Formula	Space group	Functional	Bulk modulus [GPa]
Fe2PdS4	C2/c	ML-r²SCAN+rVV10	56